Surrogate-model predictions

surrogate r²SCAN+rVV10 run on Mg(0001) on CoSi(001) (FeSi structure) (remark: this method has passed no lab check, and failed one on pairs that react) finished: work of separation = 2.24 J/m²
surrogate r²SCAN+rVV10 run on Zn(0001)/Si2N2O(110) stack (remark: this method failed a lab check: work of separation) finished: work of separation = 1.25 J/m²
surrogate r²SCAN+rVV10 run on SrGa4(112)/Ba2In2O5(100) stack (remark: this method failed a lab check: work of separation) finished: work of separation = 2.42 J/m²
surrogate r²SCAN+rVV10 run on Ta2B(001)/Cr3C2(100) stack finished: work of separation = 5.27 J/m²
surrogate r²SCAN+rVV10 run on LiPd(10-11)/monoclinic MoO2(010) stack finished: work of separation = 1.79 J/m²
surrogate r²SCAN+rVV10 run on BaNiO3(10-10)/As2SO6(001) stack finished: work of separation = 0.56 J/m²
surrogate r²SCAN+rVV10 run on P4/mbm Hf3Si2(110) on R3m BaTiO3(11-20) (remark: this method failed a lab check: work of separation) finished: work of separation = 2.69 J/m²
surrogate r²SCAN+rVV10 run on Pnma Ca2Ge(100) on F-43m BP(110) finished: work of separation = 1.12 J/m²
surrogate r²SCAN+rVV10 run on Pd3Sn(111)/CuAu3(111) stack finished: work of separation = 2.77 J/m²
surrogate r²SCAN+rVV10 run on Ni3S2(10-11)/ScAl3(111) stack finished: work of separation = 2.08 J/m²
surrogate r²SCAN+rVV10 run on Sr2Nb5O9(001)/Y6WO12(11-20) stack (remark: this method failed a lab check: work of separation) finished: work of separation = 1.43 J/m²
surrogate r²SCAN+rVV10 run on Immm K2PtS2(011) on Pnnm CaCl2(010) finished: work of separation = 0.36 J/m²
surrogate r²SCAN+rVV10 run on YB6(110)/Ca2SnO4(010) stack (remark: this method failed a lab check: work of separation) finished: work of separation = 2.62 J/m²
surrogate r²SCAN+rVV10 run on Ir2Si(100)/Si(110) stack (remark: this method failed a lab check: work of separation) finished: work of separation = 4.57 J/m²
surrogate r²SCAN+rVV10 run on P63/mmc Tc(0001) on P6/mmm TiB2(0001) finished: work of separation = 5.81 J/m²
surrogate r²SCAN+rVV10 run on Pd3S(001)/HfH2(101) stack finished: work of separation = 2.59 J/m²